compound	symmetry	case	functional	remark	result
monoclinic NiCr₃Sc₃Mg₆O₁₆	No. 4	-	ML-r2SCAN+U	-	ΔHf -2.98 eV atom⁻¹
zinc-blende ZnTe	-	one zinc and one tellurium atom with their lattice sites swapped, charge: 0	ML-r2SCAN+rVV10	-	antisite pair formation energy (nearby sites) 6.21 eV
orthorhombic Ba₂SbCl	No. 62	-	ML-r2SCAN+rVV10	-	electron effective mass m* 0.56 m0
cubic HfN(100) covered by tetragonal MnPt(110)	-	-	ML-r2SCAN+rVV10	this method failed a lab check	W_sep 2.85 J m-2
Zr2CrB2	P4/mbm	-	ML-r²SCAN	-	ΔHf -0.55 eV atom⁻¹
hexagonal K₈As₂Te	No. 194	-	ML-r2SCAN+rVV10	-	effective mass (holes) 4.8 m0
monoclinic PtCoBaO₃	No. 12	-	ML-HSE	-	electronic part of the relative permittivity (εel) 5.58
AlAs0.75P0.25/In0.5625Ga0.4375As on Al0.75Ga0.25As(110)	-	-	ML-HSE06 + SOC	this method failed a lab check	valence-band offset (AlAs₀.₇₅P₀.₂₅ minus In₀.₅₆₂₅Ga₀.₄₃₇₅As) -0.91 eV
triclinic TcTa₃ThY₁₁O₂₈	No. 1	300 K	ML-r²SCAN	-	lattice thermal conductivity κ_pure of isotopically pure material 3.7 W/(m·K)
Be5Al36Pd23Rh4	Pc	-	ML-r²SCAN	-	bare plasma frequency ωpl 4.28 eV
tetragonal Yb₂BPO₆	No. 87	-	ML-HSE	-	estimated E_gap 1.78 eV
tetragonal CuPd₄Y	No. 139	(001)-oriented surface	ML-r²SCAN	-	electron work function 4.71 eV
triclinic Bi₄Tl₃As₃S₇	No. 2	-	ML-r²SCAN	-	bulk modulus B 22.2 GPa
monolayer WSi2N4 on Pt(110)	-	-	ML-r2SCAN+rVV10 with HSE06 band edges	this method failed a lab check	n-SBH 1.07 eV
monoclinic PtNiDyO₄	No. 14	neutral missing Ni atom (V_{Ni}), Ni-rich chemical potentials	ML-r2SCAN+U	-	defect formation enthalpy ΔHf 2.06 eV
monoclinic WSrBa₂O₆	No. 14	substitutional Cs impurity at the Ba site (Cs_{Ba}), optimal growth conditions for forming the defect	ML-r2SCAN with HSE06 band edges	further charges may be stable	energy of defect formation with the Fermi level at the gap centre 0.25 eV